Machine-learning estimates, not calculations

surrogate r2SCAN+rVV10 predicts that BaNb<sub>4</sub>O<sub>6</sub>(100)/Al(100) has an ideal work of separation of 2.1 J m-2.
surrogate r2SCAN+rVV10 predicts that La<sub>2</sub>O<sub>2</sub>S(01-11)/AgScSe<sub>2</sub>(10-14) has an ideal work of separation of 1 J m-2.
surrogate r2SCAN+rVV10 predicts that LuRh<sub>2</sub>(111)/SnS(100) (remark: this method failed a lab check: work of separation) has an ideal work of separation of 1.9 J m-2.
surrogate r2SCAN+rVV10 predicts that WO<sub>3</sub>(001)/Cu<sub>2</sub>HgGeS<sub>4</sub>(001) has an ideal work of separation of 0.5 J m-2.
surrogate r2SCAN+rVV10 gives Fm-3m Ca(111) on C2/c MgGeO3(11-1) (remark: this method failed a lab check: work of separation) an ideal work of separation of 2.4 J m-2.
surrogate r2SCAN+rVV10 gives Ti<sub>2</sub>AlC(0001)/ScAs(100) an ideal work of separation of 3.2 J m-2.
surrogate r2SCAN+rVV10 gives TiSi<sub>2</sub>(111) [Fddd]/cubic La(100) an ideal work of separation of 2.7 J m-2.
surrogate r2SCAN+rVV10 predicts that TiC(100)/Ir<sub>2</sub>P(100) has an ideal work of separation of 4.1 J m-2.